{"compound": "Zr3NaC2", "space_group": "P63/mmc, #194", "method": "ML-DFT (r2SCAN)", "mean linear CTE at 300 K [ppm/K]": 9.1}
{"compound": "HgMgSeS", "space_group": "R3m, #160", "system": "S vacancy (VS), in the growth regime where the defect forms most readily", "method": "ML-r2SCAN+rVV10 with HSE06 band edges", "remark": "further charges may be stable", "ΔHf (EF = E_VBM + Eg/2) [eV]": 1.45}
{"compound": "CsCaScI6", "space_group": "Cc, #9", "method": "ML-hybrid DFT (HSE06)", "estimated bandgap [eV]": 3.49}
{"compound": "Tl2TeO2F4", "space_group": "C2/m, #12", "method": "ML-r2SCAN+rVV10", "hole eff. mass [m0]": 2.02}